Approximate values from a learned model for known or invented materials (not simulated directly):

According to ML-r²SCAN, In₂LaCa in #63 has a DOS(E_F) of 0.51 per eV per atom.
According to ML-r2SCAN+rVV10, In₂Ba₁₁As₆P₅ in #189 has a pressure derivative of the band gap of 3 meV/GPa.
According to ML-r²SCAN, Pd₃Ti in #139 has a 11 component of the elastic stiffness tensor in Voigt notation of 263 GPa.
At the ML-r2SCAN+rVV10 level, a neutral vacancy on the iron sublattice in FeCu₃Se₄ in #31 (Fe-rich regime) shows an unrelaxed formation energy E_f of 2.6 eV.